Estimated by a model fitted to DFT

ML-estimated HSE predicts that the Sc-N pair (Sc_Si–Nᵢ) in 4H-silicon carbide (remark: shallow levels aren't counted) has a (2+/1+) charge transition level above the VBM of 0.12 eV.

estimated HSE predicts that the Ti-K pair (Ti_La–Kᵢ) in rhombohedral lanthanum aluminate in R-3c (remark: shallow levels aren't counted) has a (2+/1+) charge transition level above the VBM of 3.04 eV.

ML-estimated HSE predicts that the vacancy-Cu pair (v_O–Cuᵢ) in o-hafnium oxide in Pca2₁ (remark: shallow levels aren't counted) has a (3-/4-) charge transition level above the VBM of 6.05 eV.

ML-estimated HSE predicts that Br on N's site next to interstitial Ga in wurtzite GaN in P63mc (remark: shallow levels aren't counted) has a (3+/1+) charge transition level above the VBM of 2.22 eV.

ML-predicted HSE predicts that the Sn-Zr pair (SnY–ZrY) in cubic yttrium oxide in Ia-3 (remark: shallow levels aren't counted) has a (2+/0) charge transition level above the VBM of 3.7 eV.

ML-HSE predicts that the C-K pair (Cᵢ–Kᵢ) in monoclinic zirconia (remark: shallow levels aren't counted) has a (2+/1+) charge transition level above the VBM of 2.81 eV.

estimated HSE gives the As-In pair (AsGa–InGa) in cubic gallium arsenide (remark: shallow levels aren't counted) a (1+/0) charge transition level above the VBM of 0.81 eV.

ML-HSE gives the Ge-Sc pair (GeW–ScW) in 2H-tungsten diselenide (remark: shallow levels aren't counted) a (1+/0) charge transition level above the VBM of 0.02 eV.

surrogate HSE gives Be on Ga's site next to interstitial Cl in β-Ga2O3 in C2/m (remark: shallow levels aren't counted) a (0/1-) charge transition level above the VBM of 3.4 eV.

estimated HSE gives the As-vacancy pair (AsSn–VSn) in tetragonal rutile tin dioxide (remark: shallow levels aren't counted) a (1+/0) charge transition level above the VBM of 1.45 eV.

surrogate HSE gives P on Al's site next to interstitial Be in wurtzite AlN in P63mc (remark: shallow levels aren't counted) a (1+/0) charge transition level above the VBM of 3.42 eV.

ML-predicted HSE predicts that the Ge-Ti pair (GeMo–TiMo) in 2H-molybdenum disulfide (remark: shallow levels aren't counted) has a (0/1-) charge transition level above the VBM of 0.06 eV.